These calculated values have been blurred a little, so none is exact

- zinc-blende AlAs (space group F-43m), O occupying one As site immediately neighbouring the As monovacancy: approximate HSE06 (remark: the host may rearrange around O_As–v_As(+1); O_As–v_As can rearrange into a lower defect) pair binding energy (O_As(+1) + v_As(0) → O_As–v_As(+1)) 1.04 eV
- alpha-quartz GeO2 (space group P3121), substitutional Al on the Ge sublattice beside substitutional Al on the Ge sublattice: approximate HSE06 (remark: the host may rearrange around Al_Ge–Al_Ge(+1); a lower state of Al_Ge–Al_Ge(+1) may be missing) energy lowering upon pairing, Al_Ge(0) + Al_Ge(+1) → Al_Ge–Al_Ge(+1) 1.28 eV